# Properties predicted by machine learning

Calculations on KAlSiSe4 (I222, orthorhombic) with ML-r2SCAN yield an isotopically pure average lattice thermal conductivity at 300 K (r2SCAN, BTE) of 1.46 W/(m·K). With ML-r2SCAN, we obtain for Sr3Ge2Sb4 (P2_1/c, monoclinic) (at 300 K) an isotopically pure κph of 2.03 W/(m·K). With ML-r2SCAN, we obtain for SrSiP2 (P31m, trigonal) an isotopically pure average lattice thermal conductivity at 300 K (r2SCAN, BTE) of 3.6 W/(m·K). With ML-r2SCAN, we obtain for LaTaO4 (I41/a) (at 300 K) an isotopically pure κph of 3.4 W/(m·K). With ML-r2SCAN, we obtain for K2ZnSn (Cmcm, orthorhombic) (at 300 K) an isotopically pure κph of 0.92 W/(m·K). With ML-r2SCAN+rVV10, we obtain for InNpBr4 (C2/c, monoclinic) (temperature: 300) an isotopically pure average lattice thermal conductivity at 300 K (r2SCAN, BTE) of 0.46 W/(m·K). Calculations on SiAs2S5 (P21/c) (temperature: 300) with ML-r2SCAN+rVV10 yield an isotopically pure average lattice thermal conductivity at 300 K (r2SCAN, BTE) of 1.54 W/(m·K). With ML-r2SCAN, we obtain for Na3Al3OSe4S (P2_1/c, monoclinic) an isotopically pure average lattice thermal conductivity at 300 K (r2SCAN, BTE) of 0.84 W/(m·K). With ML-r2SCAN, we obtain for ordered WSe0.5S1.5 (P6_3/mmc, hexagonal) (at 300 K) an isotopically pure κph of 83 W/(m·K). With ML-r2SCAN, we obtain for Cs2CdSe3 (Cc, monoclinic) an isotopically pure average lattice thermal conductivity at 300 K (r2SCAN, BTE) of 0.32 W/(m·K). Calculations on NaAsTeO5 (P-1, triclinic) (at 300 K) with ML-r2SCAN yield an isotopically pure κph of 2.14 W/(m·K). With ML-r2SCAN, we obtain for AcThPO2 (P3m1) (at 300 K) an isotopically pure κph of 8.7 W/(m·K). Calculations on SrP2 (P2_1/c, monoclinic) (at 300 K) with ML-r2SCAN+rVV10 yield an isotopically pure κph of 1.40 W/(m·K). Calculations on SnGe4Te4O (R3m, rhombohedral) with ML-r2SCAN+rVV10 yield an isotopically pure average lattice thermal conductivity at 300 K (r2SCAN, BTE) of 1.79 W/(m·K). Calculations on MnCr2PtS4O4 (Pm) (at 300 K) with ML-r2SCAN+U yield an isotopically pure κph of 18.6 W/(m·K). Calculations on K4Y4TeS7O24 (Pnma, orthorhombic) (at 300 K) with ML-r2SCAN yield an isotopically pure κph of 0.76 W/(m·K). Calculations on CsMg2Al5Cd2Te12 (Pm, monoclinic) (temperature: 300) with ML-r2SCAN+rVV10 yield an isotopically pure average lattice thermal conductivity at 300 K (r2SCAN, BTE) of 0.94 W/(m·K). With ML-r2SCAN, we obtain for Bi4SnSi2O9F6 (Cmcm) (at 300 K) an isotopically pure κph of 1.55 W/(m·K). With ML-r2SCAN+rVV10, we obtain for K3SnIrCl8 (Pmn2_1, orthorhombic) an isotopically pure average lattice thermal conductivity at 300 K (r2SCAN, BTE) of 0.42 W/(m·K). With ML-r2SCAN, we obtain for K2Ho2B2TeO10 (P2_1/c, monoclinic) (at 300 K) an isotopically pure κph of 2.89 W/(m·K). With ML-r2SCAN+rVV10, we obtain for CrGeS3 (R-3, rhombohedral) (at 300 K) an isotopically pure κph of 23.4 W/(m·K). Calculations on KHgSb (P63/mmc) (at 300 K) with ML-r2SCAN yield an isotopically pure κph of 1.14 W/(m·K). Calculations on Ca5CoO6 (C2/m, monoclinic) (at 300 K) with ML-r2SCAN+U yield an isotopically pure κph of 4.5 W/(m·K). With ML-r2SCAN, we obtain for ZnAl10O16 (R3m, rhombohedral) an isotopically pure average lattice thermal conductivity at 300 K (r2SCAN, BTE) of 22.2 W/(m·K). Calculations on V6O7F5 (P1) (at 300 K) with ML-r2SCAN+U yield an isotopically pure κph of 10.4 W/(m·K). Calculations on SrSeO3 (strontium selenite) (P4_32_12, tetragonal) (at 300 K) with ML-r2SCAN yield an isotopically pure κph of 1.66 W/(m·K). With ML-r2SCAN, we obtain for Ba3Ga2N4 (Pnna, orthorhombic) an isotopically pure average lattice thermal conductivity at 300 K (r2SCAN, BTE) of 1.89 W/(m·K). With ML-r2SCAN, we obtain for Ba8Be3Cd4S15 (P1, triclinic) (temperature: 300) an isotopically pure average lattice thermal conductivity at 300 K (r2SCAN, BTE) of 0.83 W/(m·K). With ML-r2SCAN+rVV10, we obtain for PtIrBr7 (C2/m, monoclinic) (temperature: 300) an isotopically pure average lattice thermal conductivity at 300 K (r2SCAN, BTE) of 2.17 W/(m·K). Calculations on Mn3Se2S (P6_3/mmc, hexagonal) (at 300 K) with ML-r2SCAN+rVV10 yield an isotopically pure κph of 2.44 W/(m·K). Calculations on Ca3Gd2Y2O9 (P6_422, hexagonal) (at 300 K) with ML-r2SCAN yield an isotopically pure κph of 3.09 W/(m·K). With ML-r2SCAN+rVV10, we obtain for Nb2Hg3Te6Mo6Se5O8 (P-3m1) (at 300 K) an isotopically pure κph of 12.1 W/(m·K).